Surrogate-model predictions

Task: estimate the estimated HSE06 result for Au at a Si site beside Al substituting for Si in 4H-SiC (space group P63mc) (remark: shallow levels aren't counted).
Answer: transition level above valence band (-2/-3) 2.29 eV

Task: estimate the ML-HSE06 result for the Sc_Hf-Ta_Hf pair in polar orthorhombic HfO2 (remark: shallow levels aren't counted).
Answer: -1/-2 ionization level above the VBM 5.35 eV

Task: estimate the ML-HSE06 result for a nearest-neighbor pair of substitutional manganese on the aluminum sublattice and arsenic replacing a nitrogen atom in wurtzite AlN (space group P63mc) (remark: shallow levels aren't counted).
Answer: thermodynamic +1/0 level above the valence band 1.65 eV

Task: estimate the ML-HSE06 result for Ta in place of one Al atom next to a Mn atom at an interstitial site in theta-Al2O3 (remark: shallow levels aren't counted).
Answer: energy of the +2/+1 transition above the valence band top 3.66 eV

Q: What does ML-estimated HSE06 give for As at a site normally held by Si as a nearest neighbour of Ag on the Si sublattice in alpha-quartz SiO2 (remark: shallow levels aren't counted)?
A: The transition level above valence band (0/-1) is 2.45 eV.

Task: estimate the surrogate HSE06 result for a nearest-neighbor pair of a Ta_Zr substitution and a Sc atom occupying a Hf site in Hf0.5Zr0.5O2 in hafnia's polar orthorhombic form, with Hf and Zr in alternate (001) planes (remark: shallow levels aren't counted).
Answer: position of the -1/-2 level above the VBM 5.28 eV